lutetium (10-10) deposited on KHgF3 (100) by ML-r2SCAN+rVV10 with HSE06 band edges (remark: this method failed a lab check) => barrier height ΦBn -0.18 eV
glassy (Y2O3)0.37(BaO)0.63 by ML-r2SCAN with HSE06's shift (remark: a learned potential made the glass; this method failed a lab check) => predicted Eg (Tauc) 4.37 eV
MnRu2AuN (P4/mmm) by ML-r2SCAN meta-GGA => plasma frequency ωp 4.15 eV
junction between AlxGa1−xAs (x = 0.375) and germanium grown on In0.625Al0.375Sb(001) by ML-HSE06 with spin–orbit coupling (remark: this method failed a lab check) => valence-band offset (Al0.375Ga0.625As minus Ge) -0.57 eV
monoclinic HgCd2S3 (Cc), Hg-site La (La_Hg) by ML-r2SCAN+rVV10 with HSE06 band edges (remark: further charges may be stable) => (+/0) level relative to the valence band maximum 1.50 eV
orthorhombic SrMg10Mn2 (Fmmm) by ML-r2SCAN meta-GGA => plasma frequency ωp 3.40 eV
tetragonal InAlSb2 (I-42d), Sb on the In site (Sb_In), at the defect's most favorable μ limit by ML-r2SCAN+rVV10 with HSE06 band edges (remark: further charges may be stable) => E_form (EF at midgap) 1.43 eV
thallium (0001)/dititanium nitride (111) interface by ML-r2SCAN+rVV10 (remark: this method failed a lab check) => work of interfacial separation per unit area 1.42 J m-2
glassy (SiO2)0.649(La2O3)0.264(Ta2O5)0.088 by an ML model of a learned potential => mass density ρm 4.77 g cm⁻³
tetragonal ScIn2Bi (P4/mmm) by ML-r2SCAN meta-GGA => compression modulus 60 GPa
tetragonal CuZn3(110) surface (I4/mmm) by ML-RPBE => ΔE_O (RPBE) 0.59 eV
rhombohedral NbPdBe7 (R-3m) by ML-r2SCAN meta-GGA => predicted energy gap 0.00 eV
orthorhombic Ni3Li (Pnma), Li–Ni exchange defect, charge: 0 by ML-r2SCAN meta-GGA => total energy change on exchanging the positions of two nearby atoms 0.39 eV
Br-doped Cu at 500 K by ML-r2SCAN meta-GGA => GB segregation free energy -1.15 eV
orthorhombic CsGaBiP3(103) surface (Pnma) by ML-r2SCAN+rVV10 => specific surface energy 0.50 J m-2
glassy (In2O3)0.299(GeO2)0.39(SiO2)0.312 by ML-r2SCAN+rVV10 (remark: a learned potential made the glass) => per-atom formation energy -2.06 eV atom⁻¹
rhombohedral Na4ZrHf3N8 (R-3m) by ML-HSE06 hybrid DFT => predicted energy gap 0.00 eV
trinickel phosphide (110) covered by cobalt aluminide (110) by ML-r2SCAN+rVV10 (remark: this method failed a lab check) => interface separation energy 3.27 J m-2
KPrS2 (0001) covered by TiNb3O6 (11-20) by ML-r2SCAN+rVV10 (remark: this method failed a lab check) => interface separation energy 0.45 J m-2
rhombohedral Y2ZrNi9 (R-3m) by ML-r2SCAN meta-GGA => ρ(300 K) 33.5 micro-ohm cm
monoclinic Hg2Ge2AsP3 (C2), Hg-site Li (Li_Hg) by ML-HSE06 hybrid DFT (remark: further charges may be stable) => (0/-) level relative to the valence band maximum 0.00 eV
P63/mmc Ti(0001) on P63/mmc Al5C3N(0001) by ML-r2SCAN+rVV10 with HSE06 band edges (remark: this method failed a lab check) => barrier height ΦBn 0.46 eV
Na3U4O12 (R-3) by ML-r2SCAN+U and HSE06 => static dielectric constant 20.3
cubic BiPdS(100) surface (P213) by an ML model of the study of adsorption in HSE06+D4 (starting from r2SCAN's structures) => E_ads(H) from HSE06+D4 -0.04 eV
Lu2Sn2O7 (C2/m) by ML-r2SCAN meta-GGA => effective mass of holes 2.98 m_0
monoclinic AcScGa2As4 (P21) by ML-r2SCAN meta-GGA => static dielectric constant 20.9
ML tin disulfide on a tantalum diselenide electrode by ML-r2SCAN+rVV10 => unrelaxed work of separation W_sep 0.24 J m-2
monoclinic Sn4CO (P21/c) by ML-r2SCAN, quasi-harmonic to first order => average linear CTE at 300 K (r2SCAN) 10.1 10⁻⁶/K
P63/mmc WSe2(0001) on Fdd2 Ag2O3(110) by ML-r2SCAN+rVV10 (remark: this method failed a lab check) => interface separation energy 0.82 J m-2
junction between Hg0.3125Mg0.6875Se0.1875Te0.8125 and CdxMg1−xSe (x = 0.25) grown on GaAs(001) by ML-HSE06 with spin–orbit coupling (remark: this method failed a lab check) => conduction-band offset (Cd0.25Mg0.75Se minus Hg0.3125Mg0.6875Se0.1875Te0.8125) 0.31 eV
MgAg5Sn (C2/c) by ML-r2SCAN meta-GGA => predicted energy gap 0.00 eV
triclinic CaNb2O6 (P-1) by ML-r2SCAN meta-GGA => compression modulus 105 GPa